Formula, Symmetry, Case, Theory, Remark, Result
Rh4SnGa, Pmc21, -, ML-DFT-r2SCAN, -, E_f -0.4 eV atom⁻¹
Hf6PdBi2 intermetallic, P-62m, -, ML-DFT-r2SCAN, -, estimated energy band gap 0.0 eV
Ti2Cu3Re2W2 intermetallic, P4/mbm, -, ML-DFT-r2SCAN, -, plasma energy 3.4 eV
In3AsP2, F-43m, -, ML-HSE06+SOC, -, effective mass of electrons 0.07 m0
dimagnesium silicate, Pnma, substitutional Li on the Mg site, ML-DFT-HSE06, further charges may be stable, ε(0/+) − Ev 0.0 eV
Ti3Pd5/In2AsP(110) contact, -, -, ML-DFT-r2SCAN, -, interfacial energy per unit area (γ_int) 0.2 J/m²
Be2Ni4GeBi, P4/mmm, -, ML-DFT-r2SCAN, -, bulk modulus 128 GPa
GaZr4Sr6Na2Si9, P-31m, (0001)-oriented surface, ML-DFT-r2SCAN, -, E_vac − EF 2.4 eV